formula  symmetry  functional  absorption of a small sphere in water (700 to 1350 nm) [μm²/μm³]
LaFeZn3  I4mm  ML-r²SCAN  4.73
La3Sb2Zn2Si4  Immm, orthorhombic  ML-r²SCAN  4.78
Nb6ZnAu2  P-62m, hexagonal  ML-r²SCAN  3.60
Y3Ti5FeCo2N10  Amm2, orthorhombic  ML-r²SCAN  6.62
Cu3InSn  Pmmn  ML-r²SCAN  2.60
MoVPt6  P4/mmm, tetragonal  ML-r²SCAN  3.11
La2Mg3Si6  I4mm, tetragonal  ML-r²SCAN  4.79
BaGe2Pt9  R-3m, rhombohedral  ML-r²SCAN  4.06
Li3Zn12NiAs6Ir  Amm2, orthorhombic  ML-r²SCAN  4.15
AuGaAl2  R-3m  ML-r²SCAN  2.78
CoNi4Pt3  P4/mmm  ML-r²SCAN  2.97
Nb3Co16Bi5Ru6  P2/m, monoclinic  ML-r²SCAN  3.42
Ta8Ge2Sn  C2/m, monoclinic  ML-r²SCAN  4.23
HfU7Ta2Si14Ni14  Amm2, orthorhombic  ML-r²SCAN  4.38
Ni2TaIn3  R3m, rhombohedral  ML-r²SCAN  4.72
ScAgZn4  F-43m, cubic  ML-r²SCAN  3.55